Properties predicted by machine learning for real and hypothetical materials

formula, space group, theory, result
trigonal BiCuFeS, P3m1, ML-HSE06 hybrid DFT, estimated band gap 0.0 eV
monoclinic Ru2Bi2SeS, P2_1, ML-HSE06 hybrid DFT, estimated band gap 0.9 eV
amorphous Si–Sb (85 at.% Si and 15 at.% Sb), -, an ML model of a learned potential, density 4.1 g/cm³
tetragonal Al2Ni5Sc(114) surface, I4/mmm, an ML model of the study of adsorption in HSE06 (starting from r2SCAN's structures), adsorption energy of S by HSE06 -2.6 eV